{"compound": "hexagonal Cu9 Ga14 K3 Pd12 Ra2", "space_group": "P6/mmm, #191", "method": "ML-DFT-r2SCAN", "electrical resistivity at 300 K [μΩ·cm]": 23.9}
{"compound": "trigonal Ag1 Hf1 S2", "space_group": "P3m1, #156", "method": "ML-DFT-r2SCAN", "electrical resistivity at 300 K [μΩ·cm]": 76}
{"compound": "orthorhombic Ba1 Ga2 Ni1", "space_group": "Cmcm, #63", "method": "ML-DFT-r2SCAN", "electrical resistivity at 300 K [μΩ·cm]": 33.9}
{"compound": "rhombohedral As4 Bi1 Li4", "space_group": "R-3m, #166", "method": "ML-DFT-r2SCAN", "electrical resistivity at 300 K [μΩ·cm]": 51}
{"compound": "tetragonal C5 Ta4 V1", "space_group": "I4/m, #87", "method": "ML-DFT-r2SCAN", "electrical resistivity at 300 K [μΩ·cm]": 35.6}
{"compound": "orthorhombic TbLu2HC", "space_group": "Cmmm, #65", "method": "ML-PBEsol + spin-orbit coupling", "electrical resistivity at 300 K [μΩ·cm]": 46.0}
{"compound": "cubic C1 Sn1 Y3", "space_group": "Pm-3m, #221", "method": "ML-DFT-r2SCAN", "electrical resistivity at 300 K [μΩ·cm]": 32.4}
{"compound": "Y5ScN5", "space_group": "C2/m", "method": "ML-DFT-r2SCAN", "electrical resistivity at 300 K [μΩ·cm]": 28.4}
{"compound": "rhombohedral Cu1 Ge2 In2 N5", "space_group": "R-3m, #166", "method": "ML-DFT-r2SCAN", "electrical resistivity at 300 K [μΩ·cm]": 48}
{"compound": "monoclinic Bi6 Na1 Zn1", "space_group": "C2/m, #12", "method": "ML-DFT-r2SCAN", "electrical resistivity at 300 K [μΩ·cm]": 105}
{"compound": "hexagonal B44 Dy3 V15 W1", "space_group": "P6/mmm, #191", "method": "ML-DFT-r2SCAN", "electrical resistivity at 300 K [μΩ·cm]": 20.3}
{"compound": "rhombohedral As2 Hf1 Y1", "space_group": "R-3m, #166", "method": "ML-DFT-r2SCAN", "electrical resistivity at 300 K [μΩ·cm]": 23.0}
{"compound": "ZrPd2V", "space_group": "Fm-3m", "method": "ML-DFT-r2SCAN", "electrical resistivity at 300 K [μΩ·cm]": 71}
{"compound": "hexagonal B2 Mg1 Ti2", "space_group": "P-6m2, #187", "method": "ML-DFT-r2SCAN", "electrical resistivity at 300 K [μΩ·cm]": 17.9}
{"compound": "tetragonal dinickel nitride (Ni2N)", "space_group": "P4/mmm, #123", "method": "ML-DFT-r2SCAN", "electrical resistivity at 300 K [μΩ·cm]": 32.2}
{"compound": "tetragonal ordered Zr3Sc0.5In0.5N2", "space_group": "P42/m, #84", "method": "ML-DFT-r2SCAN", "electrical resistivity at 300 K [μΩ·cm]": 53}